Estimated by a model fitted to DFT

compound & functional & remark & work of separation (WoS) [J m-2] \\
\hline
film of cubic CdSe(111)A on hexagonal CdS(0001)B & surrogate r2SCAN+rVV10 & - & 1.3 \\
Pm-3m FeCo(110) on R-3 BaSnF6(11-20) & surrogate r2SCAN+rVV10 & this method failed a lab check: work of separation & 0.53 \\